Machine-learning estimates, not calculations

estimated r2SCAN+rVV10 run on orthorhombic Ti6Ge5 (010)/rhombohedral LiTaO3 (11-20) stack (remark: this method failed a lab check: work of separation) finished: work per unit area to separate the interface into two free surfaces = 1.68 J m⁻²
estimated r2SCAN+rVV10 run on hexagonal NbN (10-12)/zircon-type CaCrO4 (101) stack (remark: this method failed a lab check: work of separation) finished: work per unit area to separate the interface into two free surfaces = 3.46 J m⁻²
estimated r2SCAN+rVV10 run on α-AlAsO4 (0001)/cubic SrCl2 (111) stack finished: work per unit area to separate the interface into two free surfaces = 0.99 J m⁻²
estimated r2SCAN+rVV10 run on α2-Ti3Al (10-10)/monoclinic Pt3Si (11-1) stack finished: work per unit area to separate the interface into two free surfaces = 5.16 J m⁻²
estimated r2SCAN+rVV10 run on bcc Ta (110)/hexagonal NbB2 (0001) stack finished: work per unit area to separate the interface into two free surfaces = 6.5 J m⁻²
estimated r2SCAN+rVV10 run on trigonal CaMg2Sb2 (0001)/orthorhombic AgCuS (001) stack finished: work per unit area to separate the interface into two free surfaces = 1.14 J m⁻²
estimated r2SCAN+rVV10 run on rhombohedral RbTmS2 (10-11)/cubic Li2AgSb (110) stack finished: work per unit area to separate the interface into two free surfaces = 0.7 J m⁻²
estimated r2SCAN+rVV10 run on hexagonal YGa2 (10-11)/rhombohedral Sb2Te3 (0001) stack (remark: this method failed a lab check: work of separation) finished: work per unit area to separate the interface into two free surfaces = 0.76 J m⁻²
estimated r2SCAN+rVV10 run on Fm-3m Ag(100) on Pnma Sr2Sn(100) (remark: this method failed a lab check: work of separation) finished: work per unit area to separate the interface into two free surfaces = 1.27 J m⁻²
estimated r2SCAN+rVV10 run on film of In (101) on C40-structured VSi2 (0001) (remark: this method has passed no lab check, and failed one on pairs that react) finished: reversible work per unit area to separate the interface into two free surfaces = 1.64 J m⁻²
estimated r2SCAN+rVV10 run on P63/mcm Hf5Ge3(10-10) on P4/nmm TaMoN(001) finished: work per unit area to separate the interface into two free surfaces = 3.13 J m⁻²
estimated r2SCAN+rVV10 run on monoclinic Ni5Ge3 (110)/tetragonal TiAlN2 (001) [rock salt (100)] stack finished: work per unit area to separate the interface into two free surfaces = 2.62 J m⁻²
estimated r2SCAN+rVV10 run on Fd-3m NdPt2(110) on Fm-3m Al(100) finished: work per unit area to separate the interface into two free surfaces = 3.37 J m⁻²
estimated r2SCAN+rVV10 run on orthorhombic FeB (210)/tetragonal Ba2ZnN2 (001) stack (remark: this method failed a lab check: work of separation) finished: work per unit area to separate the interface into two free surfaces = 1 J m⁻²
estimated r2SCAN+rVV10 run on P42/mnm IrO2(100) on Pnnm CaBr2(110) (remark: this method failed a lab check: work of separation) finished: work per unit area to separate the interface into two free surfaces = 0.93 J m⁻²
estimated r2SCAN+rVV10 run on fcc Au (110)/tetragonal CsN3 (101) stack (remark: this method failed a lab check: work of separation) finished: work per unit area to separate the interface into two free surfaces = 0.56 J m⁻²
estimated r2SCAN+rVV10 run on Pnma SrNbO3(010) on Pm-3m MgAu(111) finished: work per unit area to separate the interface into two free surfaces = 1.7 J m⁻²
estimated r2SCAN+rVV10 run on tetragonal ZrSiS (001)/trigonal CaZn2P2 (10-11) stack (remark: this method failed a lab check: work of separation) finished: work per unit area to separate the interface into two free surfaces = 0.44 J m⁻²
estimated r2SCAN+rVV10 run on tetragonal HfO2 (100)/orthorhombic Ag2BaSnSe4 (001) stack finished: work per unit area to separate the interface into two free surfaces = 0.65 J m⁻²
estimated r2SCAN+rVV10 run on rock-salt HoS (100)/tetragonal HfH2 (101) stack finished: work per unit area to separate the interface into two free surfaces = 1.36 J m⁻²
estimated r2SCAN+rVV10 run on orthorhombic IrGe (011)/η′-Cu6Sn5 (001) stack finished: work per unit area to separate the interface into two free surfaces = 2.35 J m⁻²
estimated r2SCAN+rVV10 run on orthorhombic CaZrO3 (100)/cubic CdTe (110) stack finished: work per unit area to separate the interface into two free surfaces = 0.51 J m⁻²
estimated r2SCAN+rVV10 run on fcc Al (110)/L12 HfIr3 (100) stack finished: work per unit area to separate the interface into two free surfaces = 5.98 J m⁻²
estimated r2SCAN+rVV10 run on rocksaline MgMoN2 (10-12)/orthorhombic KAuO2 (011) stack finished: work per unit area to separate the interface into two free surfaces = 0.78 J m⁻²